Compound & Space group & Case & Functional & Remark & Result \\
\hline
ordered AlSb$_{0.75}$P$_{0.25}$ & Pmm2, No. 25 & Ti dopant on an Al site & ML-r2SCAN+rVV10 with HSE06 band edges & further charges may be stable & (1-/0) defect level above the top of the valence band 1.06 eV \\
Hf$_{0.54}$Al$_{0.24}$Zr$_{0.22}$O$_{0.788}$N$_{0.728}$ glass & - & - & ML-DFT (r2SCAN) & a learned potential made the glass & static dielectric constant ε$_0$ 22.4 \\
P$_3$N$_5$ (phosphorus(V) nitride) & C2/c, No. 15 & C dopant on a N site & ML-r2SCAN with HSE06 band edges & further charges may be stable & (1-/0) defect level above the top of the valence band 1.64 eV \\
amorphous Sr$_{0.5}$Ta$_{0.5}$O$_{1.5}$N$_{0.17}$/GaN & - & - & ML-r2SCAN with hybrid band edges & a learned potential made the glass; this method failed a lab check & conduction band discontinuity (Sr$_{0.5}$Ta$_{0.5}$O$_{1.5}$N$_{0.17}$ minus GaN) 1.76 eV \\